Estimated by a model fitted to DFT

{"formula": "orthorhombic HfSi2(001) deposited on orthorhombic Sr3As4(010)", "xc": "ML-r2SCAN+rVV10", "remark": "this method failed a lab check: work of separation", "ideal work of separation [J m-2]": 1.2}
{"formula": "cubic LaTe(100) deposited on cubic TaN(100)", "xc": "ML-r2SCAN+rVV10", "ideal work of separation [J m-2]": 1.24}
{"formula": "orthorhombic TiSi(110) deposited on cubic pyrochlore Ca2Nb2O7(110)", "xc": "ML-r2SCAN+rVV10", "remark": "this method failed a lab check: work of separation", "ideal work of separation [J m-2]": 1.08}
{"formula": "P6/mmm LaZn5(11-21) on Pbcn Mo2C(010)", "xc": "ML-r2SCAN+rVV10", "ideal work of separation [J m-2]": 3.49}